{"formula": "I4/mmm NbPd3(001) on Fm-3m Co2MnGe(110)", "xc": "ML-r2SCAN+rVV10", "ΔΦ (NbPd3 relative to Co2MnGe) [eV]": 0.1}